| compound | theory | remark | result |
|---|---|---|---|
| β-AlGaO3/β-AlIn0.25Ga0.75O3 on β-Ga2O3(010) | an ML model of a dielectric-dependent hybrid + SOC | this method failed a lab check | conduction band offset E$_{c}$(β-AlIn$_{0.25}$Ga$_{0.75}$O$_{3}$) − E$_{c}$(β-AlGaO$_{3}$) -0.5 eV |
| Ca0.5Pb0.5Zr0.5Hf0.5O3/KTaO3 on KTaO3(001) | an ML model of a dielectric-dependent hybrid + SOC | this method failed a lab check | conduction band offset E$_{c}$(KTaO$_{3}$) − E$_{c}$(Ca$_{0.5}$Pb$_{0.5}$Zr$_{0.5}$Hf$_{0.5}$O$_{3}$) -1.8 eV |
| PbSnO3/BaZr0.75Sn0.25O3 heterostructure, (001) orientation, at the in-plane lattice constant of BiAl0.25Sc0.75O3 | an ML model of a dielectric-dependent hybrid + SOC | this method failed a lab check | conduction band offset E$_{c}$(BaZr$_{0.75}$Sn$_{0.25}$O$_{3}$) − E$_{c}$(PbSnO$_{3}$) 1.7 eV |
| β-Al0.5In0.5GaO3/β-Al0.75Ga1.25O3 on β-Al0.25Ga1.75O3(−201) | an ML model of a dielectric-dependent hybrid + SOC | this method failed a lab check | conduction band offset E$_{c}$(β-Al$_{0.75}$Ga$_{1.25}$O$_{3}$) − E$_{c}$(β-Al$_{0.5}$In$_{0.5}$GaO$_{3}$) 0.5 eV |
| β-Al$_{1.25}$In$_{0.25}$Ga$_{0.5}$O$_{3}$/β-Al$_{1.5}$In$_{0.25}$Ga$_{0.25}$O$_{3}$, strained to β-Al$_{0.5}$Ga$_{1.5}$O$_{3}$ (001) | an ML model of a dielectric-dependent hybrid + SOC | this method failed a lab check | conduction band offset E$_{c}$(β-Al$_{1.5}$In$_{0.25}$Ga$_{0.25}$O$_{3}$) − E$_{c}$(β-Al$_{1.25}$In$_{0.25}$Ga$_{0.5}$O$_{3}$) 0.2 eV |
| CaHf$_{0.25}$Sn$_{0.75}$O$_{3}$/PbTiO$_{3}$, strained to PrScO$_{3}$ (001) | an ML model of a dielectric-dependent hybrid + SOC | this method failed a lab check | conduction band offset E$_{c}$(PbTiO$_{3}$) − E$_{c}$(CaHf$_{0.25}$Sn$_{0.75}$O$_{3}$) -1.3 eV |
| KTa$_{0.25}$Nb$_{0.75}$O$_{3}$/KNb$_{0.75}$Sb$_{0.25}$O$_{3}$, strained to Ba$_{0.5}$Pb$_{0.5}$TiO$_{3}$ (001) | an ML model of a dielectric-dependent hybrid + SOC | this method failed a lab check | conduction band offset E$_{c}$(KNb$_{0.75}$Sb$_{0.25}$O$_{3}$) − E$_{c}$(KTa$_{0.25}$Nb$_{0.75}$O$_{3}$) 0.0 eV |
| β-Al1.25In0.5Ga0.25O3/β-In0.25Ga1.75O3 on β-Al0.5Ga1.5O3(010) | an ML model of a dielectric-dependent hybrid + SOC | this method failed a lab check | conduction band offset E$_{c}$(β-In$_{0.25}$Ga$_{1.75}$O$_{3}$) − E$_{c}$(β-Al$_{1.25}$In$_{0.5}$Ga$_{0.25}$O$_{3}$) -0.6 eV |